Machine-learning estimates, not calculations

Within ML-estimated HSE06, Ni at an interstitial site as a nearest neighbour of As occupying one O site in Si2N2O (Cmc21) (remark: shallow levels aren't counted) is found to have a location of ε(-1/-3) above the valence band edge of 6.51 eV. Within ML-estimated HSE06, Te on O's site next to interstitial F in low quartz (SiO2) (remark: shallow levels aren't counted) is found to have a E(+1/0) − E_VBM of 3 eV. Substitutional Mn on the In site in the first coordination shell of Mn at a site normally held by In in bixbyite In2O3 was studied in surrogate HSE06 (remark: shallow levels aren't counted), where its transition level for +2/+1 relative to the VBM equals 1.11 eV. Within ML-predicted HSE06, a F_i interstitial next to a Ni interstitial in diamond cubic Si (remark: shallow levels aren't counted) is found to have a +1/-1 level, VBM-referenced of 0.73 eV. Within ML-HSE06, one Be atom in an interstitial position with a single O interstitial as its nearest neighbour in diamond (C) (remark: shallow levels aren't counted) is found to have a transition level above valence band (+1/-1) of 2.92 eV. Mg on Si's site next to interstitial N in 3C-SiC was studied in ML-estimated HSE06 (remark: shallow levels aren't counted), where its ε(+1/0) − E_V equals 0.47 eV. Within ML-HSE06, a nearest-neighbor pair of Hf replacing a Si atom and substitutional Cd on the Si sublattice in beta-Si3N4 (remark: shallow levels aren't counted) is found to have a transition level for 0/-1 relative to the VBM of 0.94 eV. C on N's site next to F on N's site in wurtzite GaN was studied in surrogate HSE06 (remark: shallow levels aren't counted), where its thermodynamic +1/-1 level above the valence band equals 3.03 eV. A complex of S at an O site and W in place of one Ge atom in quartz-type GeO2 was studied in surrogate HSE06 (remark: shallow levels aren't counted), where its position of the +1/0 level above the VBM equals 3.4 eV. Within estimated HSE06, the first-neighbour pair formed by Ga on the Al sublattice and the Li interstitial in θ-Al2O3 (remark: shallow levels aren't counted) is found to have a (+1/-1) level measured from the valence band maximum of 5.93 eV. Within ML-predicted HSE06, a complex of a Zn atom occupying a Mo site and an extra, interstitial C atom in bulk 2H-MoS2 (remark: shallow levels aren't counted) is found to have a transition level above valence band (0/-1) of 0.45 eV. Within ML-estimated HSE06, P substituting for Hf beside a C atom occupying an O site in HfZrO4 (Pc) (an ordered alloy) (remark: shallow levels aren't counted) is found to have a transition level above valence band (-3/-5) of 5.36 eV. Within ML-HSE06, a nearest-neighbor pair of an iron interstitial and a phosphorus atom occupying a zirconium site in monoclinic ZrO2 (remark: shallow levels aren't counted) is found to have a +5/+4 level relative to the VBM of 0.16 eV. The 1NN complex of the Ti_Ga substitutional defect with Ag on the Ga sublattice in beta-Ga2O3 was studied in ML-predicted HSE06 (remark: shallow levels aren't counted), where its 0/-1 charge-state transition energy above the VBM equals 1.53 eV. Within ML-estimated HSE06, the Y_Zn-V_Zn pair in zinc-blende ZnTe (remark: shallow levels aren't counted) is found to have a transition level above valence band (+1/0) of 0.14 eV. A Li_Mg substitution paired with Y substituting for Mg in rock-salt MgO was studied in surrogate HSE06 (remark: shallow levels aren't counted), where its (+1/0) level measured from the valence band maximum equals 0.05 eV.